monoclinic V2Fe2NiAg3AsO15 (Cc); ML-r²SCAN+U; distance to the next valence band of its spin 0.01 eV
hexagonal CoGaO3 (cobalt gallium oxide) (P63/mmc); ML-r²SCAN+U; distance to the next valence band of its spin 0.00 eV